Machine-learning estimates, not calculations

At the ML-estimated r2SCAN+rVV10 level, Pm-3n Mo3Ge(110) on Pnma Fe3C(010) shows a separation work of 4.98 J/m2. At the ML-estimated r2SCAN+rVV10 level, PbSb<sub>2</sub>O<sub>6</sub>(10-11) covered by Hf<sub>2</sub>Te(100) (remark: this method failed a lab check: work of separation) shows a separation work of 2.53 J/m2. According to ML-estimated r2SCAN+rVV10, Al(001) on SnO2(101) (rutile structure) (remark: this method failed a lab check: a work of adhesion's change between two substrates) has an ideal work of separation (W<sub>sep</sub>) of 2.75 J/m2. At the ML-estimated r2SCAN+rVV10 level, a Ta(110) coating on MoSi<sub>2</sub>(110) (remark: this method has passed no lab check, and failed one on pairs that react) shows an ideal work of separation (W<sub>sep</sub>) of 4.73 J/m2.